Machine-learned estimates follow: all values approximate what the named method would give, and none is a calculation or measurement. Some random noise has been added.

Within ML-estimated DFT-r2SCAN, the interfacial dopant segregation energy for substitutional sulfur on the Si site at the interface of YSb on Si(001) (remark: an idealized interface) comes to -3.2 eV.
Evaluating the segregation energy per dopant atom for an interstitial fluorine atom where Nb meets Si(110) (remark: an idealized interface) with ML-estimated DFT-r2SCAN gives -1.16 eV.
The ML-estimated DFT-r2SCAN number for the segregation energy (minimum dopant energy over interface sites minus its energy within the semiconductor) of the Be/Si(110) heterointerface hosting interstitial fluorine (remark: an idealized interface) is -1.6 eV.
Next is tin at a site normally held by Ge at the junction of BaSi and Ge(111) (remark: an idealized interface), where ML-estimated DFT-r2SCAN puts the segregation energy (negative when the best interface site is more stable than a site inside the semiconductor) at -0.8 eV.
In the case of an interface between Sb and SiGe(110) containing interstitial scandium (remark: an idealized interface), the segregation energy (energy change on moving the dopant from inside the semiconductor to its most stable interface site) from ML-estimated DFT-r2SCAN is -2.5 eV.
